Within ML-r²SCAN, GaTi₂Os₂ (I4/mmm) is found to have a cohesive energy of 6.28 eV/atom.